| Compound | Space group | Case | Method | Remark | Result |
|---|---|---|---|---|---|
| a-La–Si–Ti–O (15.1 at.% La, 14 at.% Si, 6.8 at.% Ti and 64.2 at.% O) | - | - | ML-r2SCAN+rVV10 | a learned potential made the glass | E_form -3.43 eV per atom |
| YSb/GaN(10-10) stack | - | - | ML-r2SCAN meta-GGA | - | interface energy E_int 0.85 J/m2 |
| a-SiSe (atomic ratio Si:Se = 14:86) | - | - | ML-r2SCAN meta-GGA | a learned potential made the glass | total dielectric constant (electronic + ionic) 7.00 |
| Au2Fr2P2Se6 | C2/m, no. 12 | (001) surface, from the bulk band edges | ML-HSE06 hybrid DFT | - | ionization energy 4.67 eV |
| Co2Fe2Mg2NbSc | P2/m, no. 10 | - | ML-r2SCAN meta-GGA | - | heat of formation 0.04 eV per atom |
| Ca2Si(100) (Pnma)/Bi4Te3(10-14) (R-3m) interface | - | - | ML-r2SCAN+rVV10 with HSE06 band edges | - | hole barrier from Ca2Si into Bi4Te3 -0.05 eV |
| bilayer Al2InS3 | - | - | ML-r2SCAN+rVV10 | this method failed a lab check | W_sep 0.241 J/m2 |
| CuPd(110)/Mg2SiO4(100) stack | - | - | ML-r2SCAN+rVV10 with HSE06 band edges | - | Φ_Bn 3.84 eV |
| Sr0.5Pb0.5Zr0.75Hf0.25O3/KNbO3 heterojunction, pseudomorphic on CaZrO3(001) | - | - | an ML model of a dielectric-dependent hybrid + spin-orbit coupling | this method failed a lab check | hole barrier from Sr0.5Pb0.5Zr0.75Hf0.25O3 into KNbO3 0.81 eV |
| CaSi on Ge(111) | - | - | ML-r2SCAN with HSE06 band edges | this method failed a lab check | Φ_Bn 0.57 eV |
| Br5CsTc | C2/c, no. 15 | - | ML-r2SCAN+rVV10 | - | hole effective mass m_h* 4.5 m0 |
| AsClCuHg | P2/m, no. 10 | - | ML-r2SCAN+rVV10 | - | heat of formation -0.33 eV per atom |
| SrMoN3 | C2/m | - | ML-r2SCAN meta-GGA | - | high-frequency dielectric constant ε_∞ (r2SCAN) 8.5 |
| ClP3Sr5 | P2_1/c, no. 14 | (10-2) surface, from the bulk band edges | ML-r2SCAN+rVV10 | - | ionization energy 2.95 eV |
| Ca16OTe15 | Im-3m, no. 229 | - | ML-HSE06 hybrid DFT | - | heat of formation -1.86 eV per atom |
| GaSbV6 | Amm2, no. 38 | (102) surface | ML-r2SCAN meta-GGA | - | surface energy 2.01 J/m2 |